Values estimated by a neural network for possibly hypothetical materials (not simulated directly):

Compound & Functional & Remark & Electron barrier [eV] \\
\hline
orthorhombic NbB (001) on a cubic ZnSe (111)A substrate & ML-r2SCAN+rVV10 with HSE06 band edges & this method failed a lab check & 0.8 \\
R-3m PdCoO2(0001) on Pnma MgB4(100) & ML-r2SCAN+rVV10 with HSE06 band edges & this method failed a lab check & 1.1 \\
cubic ThN (111) on a cubic ZnS (110) substrate & ML-r2SCAN+rVV10 with HSE06 band edges & this method failed a lab check & 0.9 \\
hexagonal Mg (0001) on a cubic MgAl$_2$O$_4$ (111) substrate, coincidence cell 2 & ML-r2SCAN+rVV10 with HSE06 band edges & this method failed a lab check & 2.4 \\
pyrite-type PdSb$_2$ (100) on a monoclinic In$_2$Ge$_2$O$_7$ (111) substrate & ML-r2SCAN+rVV10 with HSE06 band edges & this method failed a lab check & 0.5 \\
tetragonal Ti$_4$O$_5$ (001) on an orthorhombic Sr$_2$PdO$_3$ (001) substrate & ML-r2SCAN+rVV10 with HSE06 band edges & this method failed a lab check & 0.4 \\
orthorhombic Ru$_5$Si$_3$ (100) on a hexagonal CdSe (10$\bar{1}$0) substrate & ML-r2SCAN+rVV10 with HSE06 band edges & this method failed a lab check & 0.1 \\
hexagonal Nb$_3$Te$_4$ (11$\bar{2}$0) on a tetragonal LuPO$_4$ (100) substrate & ML-r2SCAN+rVV10 with HSE06 band edges & this method failed a lab check & 3.7 \\
hexagonal MoN (11$\bar{2}$0) on a rhombohedral SmSI (0001) substrate & ML-r2SCAN+rVV10 with HSE06 band edges & this method failed a lab check; 4f levels left out & 0.4 \\
A15 W (110) on a rhombohedral AlF$_3$ (0001) substrate, coincidence cell 4 & ML-r2SCAN+rVV10 with HSE06 band edges & this method failed a lab check & 3.3 \\
D8m W$_5$Si$_3$ (101) on a trigonal Si$_3$N$_4$ (10$\bar{1}$0) substrate & ML-r2SCAN+rVV10 with HSE06 band edges & this method failed a lab check & 3.9 \\
Im-3m Li(100) on Pnma SrCO3(100) & ML-r2SCAN+rVV10 with HSE06 band edges & this method failed a lab check & 1.0 \\